# Values estimated by a neural network for real and hypothetical materials

With ML-DFT-r2SCAN, we obtain for Ca2SnO2Se2 (C2/m) an estimated band gap of 2.17 eV.

Calculations on orthorhombic Pd3S (001) on monoclinic lanthanum tantalate (100), lattice match 2 with ML-r2SCAN+rVV10 with HSE06 band edges (remark: this method failed a lab check) yield an electron barrier of 1.63 eV.

Calculations on AuIn3Ir2Mg3 (P4mm) with ML-DFT-r2SCAN yield a plasma frequency of 5.24 eV.

With ML-r2SCAN+rVV10 with HSE06 band edges, we obtain for 1L α-In2Se3 (tetrahedral indium down) on a ruthenium (11-20) electrode (remark: this method failed a lab check) an electron barrier of 0.27 eV.